Learned estimates of DFT results for known or invented materials (not calculations):

ML-r2SCAN+rVV10 predicts that orthorhombic HfSi (110) on tetragonal Ba2Nb5O9 (001) has a shortest distance across of 2.04 Å.
ML-r2SCAN+rVV10 gives Cmc21 Bi2SiO5(110) on I-42m Ag2ZnSnS4(001) a shortest distance across of 2.24 Å.
ML-r2SCAN+rVV10 predicts that monoclinic Y2MoO6 (010) on cubic LaMg (111), fit 2 has a shortest distance across of 2.11 Å.
ML-r2SCAN+rVV10 gives rhombohedral GaF3 (10-14) on orthorhombic HfGeTe4 (010) a shortest distance across of 2.67 Å.
ML-r2SCAN+rVV10 gives Fm-3m Pt(111) on R-3m CaCN2(01-12), fit 2 a shortest distance across of 2.12 Å.
ML-r2SCAN+rVV10 gives CsCl-type TbZn (100) on cubic Cu3TaS4 (100) a shortest distance across of 2.53 Å.
ML-r2SCAN+rVV10 gives monoclinic ZnV2O6 (10-1) on orthorhombic SrZrO3 (010) a shortest distance across of 1.87 Å.
ML-r2SCAN+rVV10 predicts that hexagonal CuS (0001) on oP10-CrB4 (001) has a shortest distance across of 1.98 Å.
ML-r2SCAN+rVV10 gives hexagonal Co (0001) on cubic TiW (111) [bcc (111)], fit 2 a shortest distance across of 2.41 Å.
ML-r2SCAN+rVV10 predicts that P-62m CaAgP(0001) on Pmc21 AlInN2(100) [wurtzite (11-20)] has a shortest distance across of 2.21 Å.
ML-r2SCAN+rVV10 gives tetragonal MnIr (112) on orthorhombic SrZrO3 (001) a shortest distance across of 1.90 Å.
ML-r2SCAN+rVV10 gives C2/c Lu2SiO5(20-1) on Fd-3m Ge(111) a shortest distance across of 1.91 Å.